Within ML-r2SCAN with HSE06's shift, melt-quenched amorphous Hf-Si-Zr-O (cation ratio Hf:Si:Zr = 67:22:11) (remark: a learned potential made the glass; this method failed a lab check) is found to have an estimated Tauc bandgap Eg of 5.55 eV. melt-quenched amorphous S-Hf-Se (30 at.% Hf and 27 at.% Se, balance S) was studied in ML-r2SCAN with HSE06's shift (remark: a learned potential made the glass; this method failed a lab check), where its estimated Tauc bandgap Eg equals 2.38 eV.